Machine-learning estimates, not calculations

compound, theory, remark, interfacial work of separation [J m-2]
Pt(111)–valentinite-structured Sb2O3(100) interface, ML-r2SCAN+rVV10, this method failed a lab check: a work of adhesion's change between two substrates, 0.9
cubic LiGa(110) on an orthorhombic GeS(100) substrate, ML-r2SCAN+rVV10, this method failed a lab check: work of separation, 0.5
cubic PbSe(100) on a tetragonal MgF2(100) substrate, ML-r2SCAN+rVV10, -, 0.3
hexagonal Be(0001) on a hexagonal LaZn5(11-21) substrate, ML-r2SCAN+rVV10, -, 2.4
cubic Co2MnGa(100) on a hexagonal WN(10-10) substrate, ML-r2SCAN+rVV10, -, 3.8
P-43m Cu3TaSe4(110) on Pa-3 FeS2(100), ML-r2SCAN+rVV10, -, 0.7
P63/mmc Ru(0001) on P-43m Cu3TaS4(110), ML-r2SCAN+rVV10, this method failed a lab check: work of separation, 1.6
hexagonal Nb3S4(10-10) on a rhombohedral Ni3Se2(11-20) substrate, ML-r2SCAN+rVV10, -, 2.1
Cd(0001)–wurtzite-structured BeO(10−10) interface, ML-r2SCAN+rVV10, this method failed a lab check: a work of adhesion's change between two substrates, 0.4
Cmcm ZrGe2(021) on Fm-3m BaF2(111), ML-r2SCAN+rVV10, this method failed a lab check: work of separation, 0.5
tetragonal Bi2MgO6(100) on a tetragonal LiOH(001) substrate, ML-r2SCAN+rVV10, -, 0.3
P-6m2 NbN(10-10) on Pm-3n Nb3Te(100), ML-r2SCAN+rVV10, -, 2.9